Surrogate-model predictions

compound, method, remark, work of separation [J/m²]
P4/nmm Ta2Se(001) on Fm-3m Ag(100), estimated r²SCAN+rVV10, -, 0.92
ScPt (110) on top of NiSi2 (111), estimated r²SCAN+rVV10, -, 2.85
InAs (111)A on top of CaAgAs (10-10), estimated r²SCAN+rVV10, -, 1.26
Pt2Si (112) on top of LiNbO2 (0001), estimated r²SCAN+rVV10, this method failed a lab check: work of separation, 1.16